# ML estimates for possibly hypothetical materials (not simulated directly)

Au₄Sn₃Mg₃Sr₂ (Pm, monoclinic) | ML-r2SCAN | RMS Fermi velocity 6.08 ×10⁵ m/s
LaB3O6 (C2/c), Ni on B's site, in the growth that favours it most | ML-r²SCAN with HSE06 band edges (remark: further charges may be stable) | defect formation energy of the +1 charge state for EF at the valence band edge 0.67 eV